Estimated by a model fitted to DFT

## SiC in P63mc, Bi migration by the vacancy mechanism, 4H, on Si's site, paired with a vacancy of Si, charge 0
ML-estimated r2SCAN results
migration barrier: 5.17 eV

## corundum Al2O3 in R-3c, interstitial Bi (Bi_i) diffusion, charge state +1
ML-r2SCAN results
migration barrier: 1.74 eV

## rutile GeO2 in P42/mnm, interstitial Sb (Sb_i) diffusion, charge state +1
ML-predicted r2SCAN results
migration barrier: 0.87 eV

## zinc-blende ZnTe in F-43m, interstitial Ru (Ru_i) diffusion, charge state +1
ML-predicted HSE06 results
migration barrier: 0.55 eV

## ZrO2 in P42/nmc, I migration by the interstitial mechanism, tetragonal, charge -1
ML-HSE06 results
migration barrier: 1.06 eV

## BN in F-43m, Cd migration by the vacancy mechanism, zinc-blende, on B's site, paired with a vacancy of B, charge -4
ML-predicted r2SCAN results
migration barrier: 3.29 eV

## wurtzite AlN in P63mc, interstitial Mn (Mn_i) diffusion, charge state +1
estimated r2SCAN results
migration barrier: 2.51 eV

## ZnO in P63mc, N migration by the interstitial mechanism, wurtzite, charge +3
ML-predicted r2SCAN results
migration barrier: 1.37 eV

## InGaZnO4 in P2/m, Ar migration by the interstitial mechanism, ordered crystalline, charge 0
surrogate HSE06 results
migration barrier: 1.01 eV

## Sc2O3 in Ia-3, Cu migration by the interstitial mechanism, bixbyite, charge +2
ML-estimated r2SCAN results
migration barrier: 1.11 eV

## diamond-cubic Si in Fd-3m, diffusion of the Zn_Si-v_Si complex, charge state -1
ML-predicted HSE06 results
migration barrier: 1.36 eV

## Ge in Fd-3m, W migration by the interstitial mechanism, diamond-cubic, charge +2
estimated r2SCAN results
migration barrier: 1.22 eV

## rhombohedral YOF in R-3m, interstitial W (W_i) diffusion, charge state +1
estimated HSE06 results
migration barrier: 1.87 eV

## wurtzite BeO in P63mc, diffusion of the Zr_Be-v_Be complex, charge state 0
ML-r2SCAN results
migration barrier: 2.49 eV

## Pt in Fm-3m, Cr migration by the vacancy mechanism, fcc, on Pt's site, paired with a vacancy of Pt
ML-predicted r2SCAN results
migration barrier: 1.21 eV

## cuprite Cu2O in Pn-3m, interstitial Ti (Ti_i) diffusion, charge state +4
ML-HSE06 results
migration barrier: 0.84 eV